Predictions of a model fitted to DFT

Calculations on an indium arsenide (110)/tetragonal zirconia(001) junction with ML-r2SCAN+rVV10 with HSE06 band edges yield a valence band offset (InAs relative to ZrO2) of 3.56 eV.